These calculated values have been blurred a little, so none is exact.

Checked the approximate hybrid DFT (HSE06) energy of the highest-lying transition state in which the impurity atom moves for vacancy-assisted diffusion of substitutional S on N sites in AlN (+2 charge state) (remark: The guest and the vacancy have formal charges of one sign, so they may repel, and be kept together only by the definition) and got about 4.9 eV.
Density functional theory with approximate hybrid DFT (HSE06) puts the migration barrier along [1 0 0] for vacancy-assisted diffusion of substitutional C on O sites in HfSiO4 (I4_1/amd, zircon-type, neutral) (remark: In r2SCAN a form with the empty site further from the guest, or the host further rearranged, lies up to 0.8 eV below the lowest compact form) at 2.07 eV.
Note on the H-vacancy pair (H_i–V_O) in ordered Hf0.5Zr0.5O2 (Pc, an ordered alloy): pairing energy ((V_O-H_i)^{3-} from V_O^{2-} + H_i^{-}, positive means attraction) with approximate PBE0 is 0.81 eV.
Approximate hybrid DFT (HSE06) puts the donor level (+/0) above E_v for the vacancy-N pair (V_B–N_B) in h-BN (P6_3/mmc) at about 2.03 eV.
Approximate r2SCAN (Ansatz, on VASP's structure) puts the change in electron Schottky barrier height for the In-doped a-Ti0.50Si0.50/Si contact (sample 15, dopant on Si site 4 in the film, coordination 6 Ti + 2 Si) at about -0.2 eV.
This section concerns substitutional Si on the Ga or In site at the In0.5Ga0.5P/GaAs(001) heterointerface (1.56×10¹⁴ per cm²), whose interface segregation energy with respect to a bulk-like site in In0.5Ga0.5P in approximate DFT (r2SCAN) is about 0.15 eV.
Q: What is the approximate DFT (r2SCAN) free energy of grain boundary segregation for a solid solution of technetium in tantalum at a temperature of 600 K? A: about 0.01 eV.
We report the approximate hybrid DFT (HSE06) pairing energy (neutral pair from neutral constituents, positive means attraction) for the B-As pair (B_Si–As_Si) in 4H-SiC as 3.65 eV.
Q: What is the approximate DFT (r2SCAN) pairing energy ((P_Si-Si_i)^{+} from P_Si^{+} + Si_i^{0}, positive means attraction) for P on Si's site next to interstitial Si in diamond cubic Si (Fd-3m) (remark: P_Si–Si_i(+1) has rearranged away from the named sites)? A: 0.64 eV.
Q: What is the approximate DFT (r2SCAN) migration energy for two-dimensional diffusion in the (0 0 1) plane for vacancy-assisted diffusion of substitutional O on S sites in MoS2 (P6_3/mmc, bulk 2H, neutral) (remark: At the highest saddle the closed shell isn't the lowest electronic state; If the spin changes on the way, to 2 unpaired electrons, the barrier in r2SCAN could be as low as 2.74 eV; If the spin changes on the way, to 2 unpaired electrons, the barrier in HSE06 could be as low as 2.54 eV)? A: 2.68 eV.
Note that the approximate r2SCAN+rVV10 with HSE06 band edges conduction-band offset (film minus the substrate) for CuCrO2(1-102) grown on cubic GeTe(100) is 1.7 eV.
With exchange and correlation described by approximate hybrid DFT (HSE06), the pairing energy (neutral pair from neutral constituents, positive means attraction) for Ga on Hf's site next to N on O's site in HfZrO4 (Pc, an ordered alloy) is about 1.5 eV.
Here the valence-band offset (film minus the substrate) for Pnma LaGaO3(100) on Pnma SrHfO3(001) is given by approximate r2SCAN+rVV10 with HSE06 band edges as 0.3 eV.
